Estimates, from a fitted model

For each compound: ML-estimated ΔH_f [eV/atom]; ML-estimated thermal conductivity κ [W/m·K]
MoRu₂: -0.03 35.1
Zn0.3Sr0.7O: -2.7 2.39
LaZnAgF6: -3.0 1.06
Pt₀.₀₁Rh₀.₉₉Pb: -0.17 24.0
Na₅BiF₈: -2.7 1.26
Rb₂CaBr₄: -2.2 1.03
cesium tetraiodozincate (Cs₂ZnI₄) (Pnma, no. 62): -1.4 0.473
W₂S₃: -0.73 15.6
Cs₂CBr₆: -1.1 0.447
Co₁₆S₇: -0.29 2.89
La₃P₆N₁₃: -1.1 7.7
Ag₈SnTe₆: -0.17 0.268
Ni₀.₇Au₀.₃: 0.01 63
Cd₂NiO₃: -1.3 5.7
Dy2Zn2O5: -3.0 4.71
Ir₂As: -0.15 37.5